# A fitted model's guesses for possibly hypothetical materials (not first-principles results)

1. Sb2MnIn in Fm-3m: ML-r²SCAN lattice vibrational free energy at 50 K 16.8 meV per atom